Machine-learning estimates, not calculations

formula; theory; remark; W_sep [J/m^2]
cubic MgPd (111) deposited on bcc Nb (100); surrogate r2SCAN+rVV10; -; 3.51
V (110)–ZnGa₂O₄ (001) interface; surrogate r2SCAN+rVV10; this method failed a lab check: a work of adhesion's change between two substrates; 2.49
cubic Pd₃Sn (110) deposited on cubic Si (100); surrogate r2SCAN+rVV10; this method failed a lab check: work of separation; 3.56
hexagonal Hf₅Si₃ (0001) deposited on hexagonal ZnS (0001)A [4H polytype]; surrogate r2SCAN+rVV10; this method failed a lab check: work of separation; 2.6
Ga (010)–TiC (001) interface; surrogate r2SCAN+rVV10; this method has passed no lab check, and failed one on pairs that react; 1.84
Fm-3m Au(110) on R-3m HgIn(01-12); surrogate r2SCAN+rVV10; -; 1.97
Pu2C3-type Y₂C₃ (110) deposited on hexagonal Zn (0001); surrogate r2SCAN+rVV10; -; 1.81
Ag (001)–YSi (010) interface; surrogate r2SCAN+rVV10; this method has passed no lab check, and failed one on pairs that react; 1.8